Surrogate-model predictions

Calculations on Au(111) on a NaNO$_{3}$(11-20) substrate with ML-predicted r2SCAN+rVV10 (remark: this method failed a lab check: work of separation) yield a work of separation of 0.36 J/m². With ML-predicted r2SCAN+rVV10, we obtain for VB(010) on an ErMg(100) substrate a work of separation of 3.46 J/m².